Machine-learning estimates, not calculations

cubic CdF2(111)/β-BaCu4S3(010) by estimated r2SCAN+rVV10 => work per unit area to separate the interface into two free surfaces 0.67 J m-2
paraelectric BaAl2O4(0001)/chalcopyrite-type CuPN2(100) by estimated r2SCAN+rVV10 => work per unit area to separate the interface into two free surfaces 1.95 J m-2